Compound	Symmetry	Theory	Remark	Result
Zr-Y-O glass (cation ratio Zr:Y = 59:41)	-	ML-r²SCAN+rVV10	a learned potential made the glass	avg. bond length 2.20 angstrom
intermetallic LaMgCu$_2$Ga	R3m	ML-r²SCAN	-	wavelength of the dip in reflectivity 482 nm